Q: What does ML-r2SCAN with HSE06 band edges give for the LaRh2–6H-SiC(000-1) interface (remark: this method failed a lab check)?
A: The n-type SBH is 1.09 eV.

Q: What does ML-r2SCAN with HSE06 band edges give for ZrRu on diamond(111) (remark: this method failed a lab check)?
A: The n-type SBH is 4.17 eV.